The following values are all machine-learning estimates of the named functional's results, rather than calculations or measurements. Some random noise has been added.

Result for Bi on a host lattice site in the interfacial region of Au/Si(111) (remark: an idealized interface), ML-predicted r2SCAN level, bulk-to-interface transfer energy (dopant energy at the best interface site minus that in the semiconductor): -1.7 eV.
Within ML-predicted HSE06, the binding energy (positive if they attract) (between neutral defects) for the Cl–Mo complex (Cl_Te–Moᵢ) in zinc-blende CdTe comes to 0.8 eV.
As for substitutional Mg at the junction of V$_2$C and Si(001) (remark: an idealized interface), the bulk-to-interface segregation energy with ML-predicted r2SCAN comes out at -3.3 eV.
When Nb(110) in contact with niobium monoxide-structured NbO(110) across an interface containing 3.0e14 atoms/cm² of C (remark: not checked against measurements) is treated with ML-predicted r2SCAN, the relaxed work of separation is 3.28 J m-2.
For the Pt(111)/CuAl2-structured Ni$_2$B(101) junction incorporating a sheet density of 1.4e15 Cl atoms per cm² (remark: not checked against measurements), we find the ML-predicted r2SCAN relaxed work of separation (cost per unit area of detaching the film, with the impurity on the more favourable face) to be 1.5 J m-2.
In the case of Nb(110) on fluorite-structured CaF$_2$(111) with S at a coverage of 0.38 ML where the two meet (remark: not checked against measurements), the film-substrate work of separation (including relaxation, with the impurity remaining on the surface where it is more stable) from ML-predicted r2SCAN is 0.2 J m-2.
For a system consisting of a zirconium–beryllium defect pair (Zr(i)–Be(Si)) in sinoite (Si2N2O), the ML-predicted HSE06 binding energy (positive if bound) for neutral defects is 6.7 eV.
With exchange and correlation described by ML-predicted r2SCAN, the interfacial dopant segregation energy for an extra F atom between lattice sites where Ta$_3$Sn (relaxed from COD 4123983) meets Si(111) (remark: an idealized interface) is -1.1 eV.
We consider the Se_Si substitutional defect at the plane of contact between BaGe and Si(111) (remark: an idealized interface), for which the ML-predicted r2SCAN segregation energy is -2.20 eV.
The ML-predicted r2SCAN result for the dopant segregation energy (best interface site relative to the semiconductor interior, negative if the interface is preferred) of an extra Cu atom between lattice sites placed at the PdAs$_2$-on-Si(001) interface (remark: an idealized interface) is -1.6 eV.
ML-predicted HSE06 predicts the interstitial-to-cluster binding energy for the BiV complex in Ge after capturing an extra Li atom between lattice sites (remark: all defects neutral) to be 1.6 eV.
